Surrogate-model predictions

Within ML-HSE06, the Al-on-Ga substitution directly beside Te occupying one N site in wurtzite GaN (remark: shallow levels aren't counted) is found to have a transition level for +2/+1 relative to the VBM of 0.18 eV.

Within ML-estimated HSE06, Si at a site normally held by Zr immediately neighbouring Ge at a site normally held by Zr in HfZrO4 (Pc) (an ordered alloy) (remark: shallow levels aren't counted) is found to have a transition level above valence band (0/-2) of 4.16 eV.